Estimated by a model fitted to DFT

Crystal, Theory, Remark, Work of interfacial separation [J/m²]
Pnma SrNbO3(010) on a Fm-3m AgCl(100) substrate, ML-predicted r2SCAN+rVV10, this method failed a lab check: work of separation, 1.2
P6/mmm AlB2(0001) on a P-4m2 InGaSb2(001) [zincblende (100)] substrate, ML-predicted r2SCAN+rVV10, this method failed a lab check: work of separation, 1.04
R-3m LaCuO2(01-12) on a Cmcm BaPdS2(110) substrate, ML-predicted r2SCAN+rVV10, -, 0.88
P63/mcm Ti5Si3(10-10) on a P63mc AlN(10-10) substrate, ML-predicted r2SCAN+rVV10, this method failed a lab check: work of separation, 2.74
P4/mmm TiAl(001) on a Fm-3m NdTe(100) substrate, ML-predicted r2SCAN+rVV10, -, 2.26
C2/m Pt3Si(10-1) on a Cmcm Nb2B3(010) substrate, ML-predicted r2SCAN+rVV10, -, 4.46
I4/mcm Hf2Ge(211) on a P-3m1 Ta2C(0001) substrate, ML-predicted r2SCAN+rVV10, -, 4.55
Pm-3m RuAl(100) on a Pm-3n Nb3Te(110) substrate, ML-predicted r2SCAN+rVV10, -, 6.32